Machine-learning estimates, not calculations

[ML-predicted r2SCAN+rVV10] cubic PbS(100) with a tetragonal TaP(001) overlayer (remark: this method failed a lab check: work of separation): work of separation = 3.07 J/m²
[ML-predicted r2SCAN+rVV10] Fm-3m K2Pt(111) on P63/mmc MoTe2(0001): work of separation = 0.33 J/m²
[ML-predicted r2SCAN+rVV10] hexagonal WSe2(0001) with a D0a TaNi3(001) overlayer (remark: this method failed a lab check: work of separation): work of separation = 1.16 J/m²
[ML-predicted r2SCAN+rVV10] film of Ce(001) on W2B(101) (remark: this method has passed no lab check, and failed one on pairs that react): work of separation = 3.88 J/m²
[ML-predicted r2SCAN+rVV10] cubic Li2S(110) with an antifluorite Rh2P(110) overlayer (remark: this method failed a lab check: work of separation): work of separation = 1.56 J/m²
[ML-predicted r2SCAN+rVV10] Fm-3m Th(111) on Fm-3m Ir(110): work of separation = 5.44 J/m²
[ML-predicted r2SCAN+rVV10] rhombohedral Ga2O3(0001) with a L12 ScRh3(111) overlayer (remark: this method failed a lab check: work of separation): work of separation = 2.29 J/m²
[ML-predicted r2SCAN+rVV10] rhombohedral Bi(01-12) with a cubic AuZn(110) overlayer: work of separation = 1.21 J/m²
[ML-predicted r2SCAN+rVV10] cubic Cu3VS4(110) with a fcc Pd(110) overlayer (remark: this method failed a lab check: work of separation): work of separation = 2.23 J/m²
[ML-predicted r2SCAN+rVV10] hexagonal La(0001) with a tetragonal Ta2Ni(211) overlayer: work of separation = 3.08 J/m²
[ML-predicted r2SCAN+rVV10] spinel Co3O4(110) with a monoclinic Pt3Si(10-1) overlayer (remark: this method failed a lab check: work of separation): work of separation = 2.24 J/m²
[ML-predicted r2SCAN+rVV10] Pnma Nb2C(100) on Cmcm V2B3(010): work of separation = 4.78 J/m²
[ML-predicted r2SCAN+rVV10] P-6m2 LiPd(10-11) on P42/mnm TiO2(101) (remark: this method failed a lab check: work of separation): work of separation = 1.89 J/m²
[ML-predicted r2SCAN+rVV10] orthorhombic RuP2(001) with a fcc Ag(111) overlayer (remark: this method failed a lab check: work of separation): work of separation = 2.06 J/m²
[ML-predicted r2SCAN+rVV10] monoclinic Cu2GeSe3(010) with a monoclinic Ti8Se3(001) overlayer (remark: this method failed a lab check: work of separation): work of separation = 2.4 J/m²
[ML-predicted r2SCAN+rVV10] P63/mmc Be(10-11) on Cmcm BaPd(111): work of separation = 2.07 J/m²
[ML-predicted r2SCAN+rVV10] cubic TiIr3(111) with a C15 ZrW2(111) overlayer: work of separation = 5.99 J/m²
[ML-predicted r2SCAN+rVV10] pyrite-type PdSb2(100) with a cubic TaC(100) overlayer: work of separation = 1.2 J/m²
[ML-predicted r2SCAN+rVV10] R3m NiS(02-21) on P42/mnm Ti2N(111): work of separation = 4 J/m²
[ML-predicted r2SCAN+rVV10] P42/mnm TaO2(100) on Ibam V6Si5(010): work of separation = 2.23 J/m²
[ML-predicted r2SCAN+rVV10] tetragonal ZnP2(001) with a monoclinic TaSb2(20-1) overlayer (remark: this method failed a lab check: work of separation): work of separation = 0.62 J/m²
[ML-predicted r2SCAN+rVV10] Pm-3m ErMg(111) on I41/amd TaBO4(110) (remark: this method failed a lab check: work of separation): work of separation = 2.57 J/m²
[ML-predicted r2SCAN+rVV10] Ibam Ba2ZnSb2(010) on I-42d CuBS2(101): work of separation = 1.07 J/m²
[ML-predicted r2SCAN+rVV10] scheelite CaWO4(101) with an orthorhombic MgGeN2(120) overlayer: work of separation = 1.24 J/m²